Approximate values: calculated results with some random noise added.

Checked the approximate r²SCAN metastable trap level E_t − E_v (2+/+) for the C-vacancy pair (C_N–V_N) in beta-trisilicon tetranitride (P6₃/m) and got 0.15 eV.
Using approximate HSE, we find that the metastable trap level E_t − E_v (4-/5-) for the Mg-Ta pair (Mg_Hf–Ta_Hf) in ordered Hf₀.₅Zr₀.₅O₂ (Pc, ordered alloy structure) (remark: some electrons of Mg_Hf–Ta_Hf(-5) may be the host's own; Mg_Hf–Ta_Hf(-5) may not be converged) is about 5.51 eV.
The approximate r²SCAN value of the metastable trap level E_t − E_v (0/-) for the N-N pair (N_S–N_S) in 2H-molybdenum(IV) sulfide is about -0.13 eV.
The short answer is that the approximate HSE metastable trap level E_t − E_v (+/0) for the F-H pair (F_O–Hᵢ) in low quartz (silicon dioxide) is about 0.79 eV.
Note on the F-N pair (F_O–N_O) in rutile germanium oxide (P4₂/mnm) (remark: F_O–N_O(+6) may not be converged; the host may rearrange around F_O–N_O(+6)): metastable trap level E_t − E_v (6+/5+) with approximate r²SCAN is -1.17 eV.
Note that the approximate r²SCAN metastable trap level E_t − E_v (2-/3-) for W incorporated on the Hf sublattice in hafnium dioxide (HfO₂) (Pca2₁) is 4.0 eV.
The table lists the approximate r²SCAN metastable trap level E_t − E_v (0/-) for the Ba-F pair (Ba_Hf–F_O) in monoclinic hafnium dioxide as about 0.57 eV.
In approximate r²SCAN, the metastable trap level E_t − E_v (4+/3+) associated with Be on Ga's site next to P on N's site in wurtzite GaN (P63mc) (remark: Be_Ga–P_N can rearrange into a lower defect) is 0.0 eV.
